amorphous Si50Hf50 oxynitride with 50% N
functional: ML-r²SCAN+rVV10
remark: a learned potential made the glass
Young's modulus: 152 GPa

amorphous Fe84Ti9P7 oxide
functional: ML-r²SCAN+rVV10
remark: a learned potential made the glass
Young's modulus: 95 GPa